Machine-learning estimates, not calculations

ML-estimated r²SCAN+rVV10 gives the Sr(001)/Ni2Si(101) (Co2Si type) interface (remark: this method has passed no lab check, and failed one on pairs that react) a work of interfacial separation per unit area of 2.1 J m-2. ML-estimated r²SCAN+rVV10 gives Fm-3m Cu(100) on Fm-3m Cs2TeCl6(110) (remark: this method failed a lab check: work of separation) an interface separation energy of 0.38 J m-2. ML-estimated r²SCAN+rVV10 predicts that Pmn21 WTe2(001) on Fm-3m ThN(100) has an interface separation energy of 1.25 J m-2. ML-estimated r²SCAN+rVV10 predicts that hexagonal Co(0001)/ScGe(111) has an interface separation energy of 2.95 J m-2.